Surrogate-model predictions

The O–Cd complex (O(i)–Cd(Hf)) in monoclinic HfO2 (space group P21/c) was studied in estimated HSE06 (remark: shallow levels aren't counted), where its (+1/0) donor level above the valence band equals 0.7 eV.